Learned estimates of DFT results (not simulated directly):

ML-r2SCAN+U and HSE06 gives NiMnIrO<sub>6</sub> [P2<sub>1</sub>, no. 4] an ε<sub>inf</sub> of 12. ML-r2SCAN with HSE06 band edges predicts that a P-on-Si substitution (P<sub>Si</sub>) in kesterite Ag<sub>2</sub>ZnSiSe<sub>4</sub> (remark: further charges may be stable) has a (1+/0) CTL above the VBM of 1.5 eV.